Estimates for ideal, clean interfaces

ML-predicted r2SCAN+rVV10 predicts that monoclinic ZnV2O6(001) on orthorhombic RuSb2(010) has an interfacial work of separation of 0.33 J/m2.

ML-predicted r2SCAN+rVV10 gives cubic TaC(100) on cubic CaSe(100) (remark: this method failed a lab check: work of separation) an interfacial work of separation of 0.61 J/m2.